Surrogate-model predictions

Formula  Method  Remark  Result
cubic CoGa (111)/InSe (0001) (P6_3/mmc) interface  ML-r2SCAN+rVV10  this method failed a lab check: work of separation  ideal work of separation (W_sep) 1.48 J m-2
C15 HfMo2 (100)/β-PbF2 (111) interface  ML-r2SCAN+rVV10  this method failed a lab check: work of separation  ideal work of separation (W_sep) 1.96 J m-2
cubic VH2 (110)/cubic InAs (110) interface  ML-r2SCAN+rVV10  this method failed a lab check: work of separation  ideal work of separation (W_sep) 1.27 J m-2
D03 Fe3Si (111)/cubic YPt3 (100) interface  ML-r2SCAN+rVV10  -  ideal work of separation (W_sep) 4.64 J m-2
CuPd(110) on MoB2(10−14) (rhombohedral MoB2 structure)  ML-r2SCAN+rVV10  this method has passed no lab check, and failed one on pairs that react  separation work 3.43 J m-2
cubic ScAl3 (110)/trigonal La2O3 (01-11) interface  ML-r2SCAN+rVV10  this method failed a lab check: work of separation  ideal work of separation (W_sep) 1.18 J m-2
Pm-3m ZrIr3(111) on R-3c Fe2O3(01-12)  ML-r2SCAN+rVV10  this method failed a lab check: work of separation  ideal work of separation (W_sep) 2.43 J m-2
bcc Mo (111)/tetragonal Tb2O2Te (103) interface  ML-r2SCAN+rVV10  this method failed a lab check: work of separation  ideal work of separation (W_sep) 1.91 J m-2
Cmcm TaB(010) on Fm-3m NiSi2(110)  ML-r2SCAN+rVV10  -  ideal work of separation (W_sep) 4.19 J m-2
Fm-3m Rb2Te(110) on Imma Zn2SnO4(010) [spinel (110)]  ML-r2SCAN+rVV10  -  ideal work of separation (W_sep) 0.96 J m-2
Pnma FeB(001) on P63/mmc PtSb(10-10)  ML-r2SCAN+rVV10  -  ideal work of separation (W_sep) 2.28 J m-2
hexagonal Hf5Ge3 (10-10)/α-CdP2 (100) interface  ML-r2SCAN+rVV10  this method failed a lab check: work of separation  ideal work of separation (W_sep) 2.03 J m-2
R-3c Cr2O3(01-12) on P63/mmc WS2(0001)  ML-r2SCAN+rVV10  -  ideal work of separation (W_sep) 0.45 J m-2
tetragonal LaOF (100)/orthorhombic CrSBr (001) interface  ML-r2SCAN+rVV10  -  ideal work of separation (W_sep) 0.32 J m-2
tetragonal Ta2Se (001)/marcasite-type OsSb2 (101) interface  ML-r2SCAN+rVV10  this method failed a lab check: work of separation  ideal work of separation (W_sep) 0.79 J m-2
hexagonal MoTe2 (0001)/antifluorite Na2Te (111) interface  ML-r2SCAN+rVV10  -  ideal work of separation (W_sep) 0.24 J m-2
tetragonal Sn (110)/orthorhombic CsO (011) interface  ML-r2SCAN+rVV10  this method failed a lab check: work of separation  ideal work of separation (W_sep) 0.35 J m-2
P4/mbm YB4(001) on Fm-3m PaN(100)  ML-r2SCAN+rVV10  -  ideal work of separation (W_sep) 3.97 J m-2
Fm-3m LiBr(100) on Fm-3m RbBr(100)  ML-r2SCAN+rVV10  -  ideal work of separation (W_sep) 0.2 J m-2
Ti(0001) on MgSiN2(100) (β-NaFeO2 structure)  ML-r2SCAN+rVV10  this method failed its lab check  separation work 3.04 J m-2
Pm-3m VIr3(111) on I4/mcm Mo5Si3(101)  ML-r2SCAN+rVV10  -  ideal work of separation (W_sep) 5.07 J m-2
orthorhombic Ti6Ge5 (011)/cubic MgAu (111) interface  ML-r2SCAN+rVV10  -  ideal work of separation (W_sep) 2.45 J m-2
tetragonal TiAlN2 (110) [rock salt (100)]/rock-salt ThP (100) interface  ML-r2SCAN+rVV10  -  ideal work of separation (W_sep) 1.18 J m-2
hexagonal Ti (10-10)/orthorhombic Sn2S3 (001) interface  ML-r2SCAN+rVV10  this method failed a lab check: work of separation  ideal work of separation (W_sep) 4.15 J m-2
c-BN (110)/tetragonal PdS (101) interface  ML-r2SCAN+rVV10  -  ideal work of separation (W_sep) 0.98 J m-2
Fd-3m YNi2(110) on R-3m PtTe(0001)  ML-r2SCAN+rVV10  -  ideal work of separation (W_sep) 2.17 J m-2
rhombohedral CsGeI3 (11-20)/monoclinic As2S3 (010) interface  ML-r2SCAN+rVV10  -  ideal work of separation (W_sep) 0.19 J m-2
Pm-3m CsPbBr3(110) on Fm-3m KH(100)  ML-r2SCAN+rVV10  -  ideal work of separation (W_sep) 0.28 J m-2
β-Mo2N (001)/tetragonal ZnGa2Te4 (100) interface  ML-r2SCAN+rVV10  this method failed a lab check: work of separation  ideal work of separation (W_sep) 1.58 J m-2
zircon-type YVO4 (100) with an AgMg (110) overlayer  ML-r2SCAN+rVV10  this method failed a lab check: a work of adhesion's change between two substrates  separation work 0.74 J m-2
orthorhombic SrNbO3 (100)/hexagonal ScB2 (0001) interface  ML-r2SCAN+rVV10  -  ideal work of separation (W_sep) 3.65 J m-2
tetragonal Mo2B (101)/rhombohedral Sr3P2O8 (01-12) interface  ML-r2SCAN+rVV10  this method failed a lab check: work of separation  ideal work of separation (W_sep) 1.36 J m-2